Cd4V2Al2Ti5Si3C3 (Pm) / ML-DFT (r2SCAN) / formation energy -0.5 eV per atom
Co3Fe6Ga2Al2Ti4Sc (Amm2) / ML-DFT (r2SCAN) / formation energy -0.3 eV per atom
SnZr4Pb4Ge7O28 (P1) / ML-DFT (r2SCAN) / formation energy -2.3 eV per atom
C5H16CdF2O9As2 (R3) / ML-r2SCAN+rVV10 / formation energy -0.9 eV per atom
Dy3ScS6 (F222) / ML-DFT (r2SCAN) / formation energy -2.4 eV per atom
Mn6W6C (Fd-3m) / ML-DFT (r2SCAN) / formation energy 0.1 eV per atom
WAs2O7 (P21/c) / ML-r2SCAN+U / formation energy -1.6 eV per atom
Co3CdSc15MgSe26 (P-1) / ML-DFT (r2SCAN) / formation energy -1.7 eV per atom